Machine-learning estimates, not calculations

ML-HSE06 gives Si on the Sn sublattice directly beside one Cu atom in an interstitial position in rutile SnO2 in P42/mnm a binding energy (positive if they attract) (Fermi level at the conduction band's bottom) of 0.68 eV.
ML-estimated HSE06 predicts that the first-neighbour pair formed by the Ti_In substitutional defect and the F-on-P substitution in zinc-blende InP (remark: shallow levels aren't counted) has a ε(+3/+2) − E_V of 0.36 eV.
estimated HSE06 predicts that Te on O's site next to interstitial Ni in zircon (ZrSiO4) has a binding energy when E_F lies at the valence band's top of -2.34 eV.
ML-predicted HSE06 gives a nearest-neighbor pair of a C_i interstitial and Si on the C site in diamond (C) a neutral binding energy of 1.21 eV.
surrogate HSE06 gives Cl at a site normally held by Se adjacent to substitutional Sb on the W site in bulk 2H-WSe2 a pair binding energy at total charge 0 of 0.72 eV.
ML-predicted HSE06 predicts that C(O) diffusing via V(O) carrying total charge -2 in La2O3 in P-3m1 (hexagonal) has a migration barrier of 2.22 eV.
ML-DFT-HSE06 predicts that a complex of a vanadium interstitial defect and a H interstitial defect in bixbyite indium(III) oxide has a pairing energy for Fermi level at the host's own trapped hole's level (positive means attraction) of -0.86 eV.
ML-predicted HSE06 predicts that Al on Ge's site next to interstitial Ni in tetragonal GeO2 has a binding energy (positive if they attract) (Al_Ge(-1) + Ni_i(+1) → Al_Ge–Ni_i(0)) of 0.61 eV.
ML-predicted r2SCAN predicts that H_Ru + V_Ru complex in Ru (hcp) has a migration barrier of 1.19 eV.
ML-r2SCAN gives Re migration by the interstitial mechanism in MoS2 in P63/mmc (bulk 2H, charge -1) a migration barrier of 1.47 eV.
ML-predicted r2SCAN predicts that the +3 state of the Bi interstitial in SrTiO3 (tetragonal) has a migration enthalpy of 1.37 eV.
ML-predicted HSE06 gives the La_Ga-Mn_i pair in cubic GaAs a binding energy of the complex formed via La_Ga(0) + Mn_i(+1) → La_Ga–Mn_i(+1) of 0.27 eV.
ML-estimated HSE06 gives the nearest-neighbour configuration of one Si atom in place of a host O atom and one Te atom in place of a host O atom in monoclinic ZrO2 (remark: shallow levels aren't counted) a ε(+8/+6) above the valence band maximum of 0.91 eV.
surrogate r2SCAN gives the 0 state of Pd interstitial in rhombohedral LiTaO3 a migration barrier of 0.8 eV.
estimated HSE06 predicts that the V_O-Co_i pair in theta-Al2O3 has a binding energy (positive if they attract) (Fermi level at mid-gap) of 0.76 eV.
ML-estimated HSE06 predicts that Hf on Zn's site next to Li on Zn's site in crystalline InGaZnO4, with Ga and Zn ordered in rows has a binding energy for E_F pinned at the valence band's top of 0.12 eV.
estimated HSE06 predicts that the Ti-on-Mg substitution in the first coordination shell of an interstitial Be atom in rock-salt MgO (remark: shallow levels aren't counted) has a +3/+2 level below the conduction band minimum of 3.1 eV.
ML-predicted HSE06 predicts that a complex of Cu in place of one B atom and substitutional In on the B sublattice in c-BN (remark: shallow levels aren't counted) has a ε(+1/0) referenced to the valence band edge of 0.28 eV.
ML-estimated HSE06 predicts that a single Cr interstitial with the Cl-on-Si substitution as its nearest neighbour in diamond cubic Si in Fd-3m (remark: shallow levels aren't counted) has a transition level above valence band (+2/+1) of 0.16 eV.
ML-HSE06 predicts that the Al_Si-H_i pair in SiGe, ordered as zinc blende (the real alloy is random) has a E_B (neutral) of 1.49 eV.
ML-HSE06 predicts that a Li_Zn substitution next to Mg on the Zn site in cubic ZnSe (remark: shallow levels aren't counted) has a 0/-1 ionization level above the VBM of 0.01 eV.
surrogate HSE06 predicts that the Al_Zn-Zr_Zn complex in sphalerite (ZnS) has a binding energy (positive if they attract) (Fermi level at the valence band's top) of -0.73 eV.
ML-predicted HSE06 predicts that Br on Te's site next to Ga on Cd's site in zinc-blende CdTe in F-43m has an association energy for Br_Te(+1) + Ga_Cd(+1) → Br_Te–Ga_Cd(+2) of -0.32 eV.
ML-HSE06 gives a nearest-neighbor pair of substitutional Zr on the Hf sublattice and Fe on the Hf site in monoclinic HfO2 (remark: shallow levels aren't counted) a position of the +1/0 level above the VBM of 0.73 eV.
estimated HSE06 gives Na on Zr's site next to interstitial H in HfZrO4 in Pc (an ordered alloy) (remark: shallow levels aren't counted) a ε(+2/+1) referenced to the valence band edge of 0.51 eV.
surrogate HSE gives a pair made of a substitutional Y impurity at the Zn site and vanadium in an interstitial position in zinc(II) oxide (ZnO) (remark: shallow levels aren't counted) an ε(4+/3+) − Ev of 0.74 eV.
estimated HSE06 predicts that the nearest-neighbour pair of C occupying one O site and Ca at a site normally held by Si in α-quartz SiO2 has a pair binding energy for a Fermi level at the valence band's top of 6.21 eV.
ML-estimated HSE06 gives a complex of titanium in place of one gallium atom and titanium in place of one gallium atom in β-Ga2O3 in C2/m a binding energy of the complex formed via Ti_Ga(+1) + Ti_Ga(+1) → Ti_Ga–Ti_Ga(+2) of -0.31 eV.
estimated HSE06 predicts that Cr at an interstitial site immediately neighbouring the Si vacancy in 4H-SiC (remark: shallow levels aren't counted) has a +1/0 ionization level above the VBM of 0.91 eV.
ML-HSE06 gives the 1NN complex of Mn at a site normally held by Al with the C interstitial in wurtzite AlN in P63mc a binding energy (positive if they attract) (Fermi level at the valence band's top) of -1.57 eV.
ML-predicted HSE06 predicts that Lu_i with charge +3 in Y2O3 (bixbyite) has a migration barrier of 1.92 eV.
ML-predicted HSE06 predicts that a complex of an empty N lattice site and Hf occupying one Si site at nearest-neighbour separation in β-Si3N4 (remark: shallow levels aren't counted) has a 0/-1 level relative to the VBM of 2.75 eV.